Machine-learning estimates for real and hypothetical materials (not first-principles results).

- bismuth oxyfluoride (001)/strontium hafnate (101) junction, fit 2: ML-r²SCAN+rVV10 with HSE06 band edges hole barrier from BiOF into SrHfO3 -0.79 eV
- (1 0 0)-oriented Be3ZnSe4 surface [P-43m], from the bulk band edges: ML-r2SCAN IP 5.77 eV
- vanadium digermanide on an AlGaAs2(001) substrate: ML-r2SCAN energy per unit interface area 1.15 J/m²
- a-Te0.75Sc0.25O0.997N0.585: an ML model of a learned potential density 4.63 g/cc
- Cu3Au(111)/1L lead iodide junction: ML-r²SCAN+rVV10 with HSE06 band edges (remark: this method failed a lab check) φBn 0.00 eV
- a-Al0.82Zr0.18O0.968N0.415: ML-r²SCAN+rVV10 (remark: a learned potential made the glass) formation energy relative to the pure elements -2.68 eV/atom
- TiGa3(101)/Sr3SiO(100): ML-r²SCAN+rVV10 with HSE06 band edges (remark: this method failed a lab check) φBn 0.66 eV
- RbSbP2O8 [C2/m]: ML-r2SCAN effective mass of a hole (m*h) 3.3 m_0
- C2H7MnO8P [P21/c]: ML-r²SCAN+U and HSE06 εs 5.48
- Mn2CoGe [P4/mmm]: ML-r2SCAN free-carrier plasma frequency 3.91 eV
- SnLiTe2 [P-1]: ML-r²SCAN+rVV10 CBM effective mass 0.36 m_0
- Au [Fm-3m], dilute Al solute: ML-r2SCAN solution energy referenced to the solute's elemental chemical potential -0.82 eV
- Pbcn W2C(111) on Fd-3m MgIn2S4(100): ML-r²SCAN+rVV10 with HSE06 band edges (remark: this method failed a lab check) φBn 0.39 eV
- ZrMg2HfCa2S8 [C2/c]: ML-HSE06 estimated band-gap energy 2.48 eV
- CuGa5VTi2Zr12 [F222]: ML-r2SCAN estimated band-gap energy 0.00 eV
- pentatitanium trisilicide on a gallium nitride (000-1) substrate: ML-r2SCAN energy per unit interface area 0.45 J/m²
- (2 1 1)-oriented Sn2Ni4Ca surface [P42/mnm]: an ML model of the study of adsorption in HSE06+D4 (starting from r²SCAN's structures) hydrogen adsorption energy E_ads at the HSE06-D4 level -0.92 eV
- amorphous Te65Nb29Ta6 oxide: ML-r²SCAN+rVV10 (remark: a learned potential made the glass) density 5.37 g/cc
- AuIn2(111)/1L germanium selenide junction: ML-r²SCAN+rVV10 work of adhesion W_adh for rigid separation 0.65 J/m²
- Cd3UCeNa2Rb2O10 [C2/m]: ML-HSE06 estimated band-gap energy 3.40 eV
- Ca2LaNbO6 [Pc], Zr on La's site: ML-r²SCAN with HSE06 band edges (remark: further charges may be stable) (+/0) CTL above the VBM 4.22 eV
- amorphous 61.2B2O3-27.6SiO2-11.2Nb2O5 (mol%): ML-r²SCAN+rVV10 (remark: a learned potential made the glass) Young modulus 36.0 GPa
- HSmSb2O7 [Imma]: ML-HSE06 (remark: 4f levels left out) estimated band-gap energy 3.55 eV
- ZnxMg1−xS (x = 0.0625)/In0.5Al0.25Ga0.25P heterojunction on a (001) GaAs substrate: ML-HSE06 with spin–orbit coupling (remark: this method failed a lab check) electron barrier from Zn0.0625Mg0.9375S into In0.5Al0.25Ga0.25P -0.22 eV
- hafnium on an AlGaN2(10-10) substrate: ML-r2SCAN energy per unit interface area -2.17 J/m²
- GdC3O6 [P-1]: ML-HSE06 εs 6.45
- scandium oxide (100)/silver oxide (110) interface: ML-r²SCAN+rVV10 (remark: this method failed a lab check) work per unit area to separate the interface into two free surfaces 1.77 J/m²
- Y2BaS4 [Pnma], Ba–Y exchange defect, charge: 0: ML-r²SCAN+rVV10 site-exchange energy for two neighboring atoms 2.21 eV
- AlIrO3 [C2/m]: ML-HSE06 with spin-orbit coupling where it matters, over all directions CBM effective mass 1.05 m_0
- MgCu2 on a 3C-SiC(001) substrate: ML-r²SCAN with HSE06 band edges (remark: this method failed a lab check) φBn 0.53 eV
- Au5Co5VNbTi12 [Pmmn]: ML-r2SCAN estimated band-gap energy 0.00 eV
- AgSrAs [P4/nmm]: ML-HSE06 estimated band-gap energy 0.37 eV